Neural-network predictions for possibly hypothetical materials (not first-principles results).

ML-hybrid DFT (HSE06) gives HgMg2SeS2 (space group Cmc21) a double refraction of 0.05.